# Surrogate-model predictions for materials that may not exist (not first-principles results)

With ML-r2SCAN meta-GGA, we obtain for the (110) surface of Y2HfAlN [P4/mmm] a work function Φ of 2.74 eV.
Calculations on amorphous Al0.5Ga0.5O1.09N0.27 on monolayer MoSe2 with ML-r2SCAN with hybrid band edges (remark: a learned potential made the glass; this method failed a lab check) yield an electron injection barrier of 0.59 eV.
Calculations on the (001) surface of Na₃As₂PSe₃S₄ [P1̄] with ML-r2SCAN+rVV10 yield an ionization potential (IP) of 5.78 eV.
With ML-r2SCAN meta-GGA, we obtain for the samarium cobalt boride Sm₃Co₁₁B₄ [P6/mmm] a plasma energy of 2.33 eV.
Calculations on the (100) surface of CoTe₂O₅ [Pnma] with ML-r2SCAN meta-GGA yield a surface energy of 0.34 J m⁻².
Calculations on tetragonal HfH₂ (101) deposited on chalcopyrite CuAlTe₂ (001) with ML-r2SCAN+rVV10 with HSE06 band edges (remark: this method failed a lab check) yield a barrier height ΦBn of 1.51 eV.
With ML-r2SCAN meta-GGA, we obtain for the hafnium tin oxide HfSnO₄ [C2/m] a predicted E_gap of 3.40 eV.
With ML-r2SCAN+rVV10 with HSE06 band edges, we obtain for rhombohedral NaScO₂ (101̄4) deposited on hexagonal MgTe (101̄0) an Ev(NaScO₂) - Ev(MgTe) of -1.91 eV.
Calculations on the (10-1) surface of Sr2GeTe4 [P21/m] with ML-r2SCAN meta-GGA yield an ionization potential (IP) of 4.25 eV.
Calculations on amorphous Ta-Ge-O (cation ratio Ta:Ge = 51:49) with ML-r2SCAN+rVV10 (remark: a learned potential made the glass) yield a ΔE_form of -2.43 eV per atom.
Calculations on the (211) surface of LaPtCu4 [F-43m] with ML-r2SCAN meta-GGA yield a work function Φ of 3.52 eV.
Calculations on copper vacancy migration in indium copper bismuth oxide InCu₈Bi₇O₁₆ [Cmc2₁] (ion charge: 1, path: the easiest) with ML-r2SCAN on a learned potential's paths yield a barrier height for migration of 1.08 eV.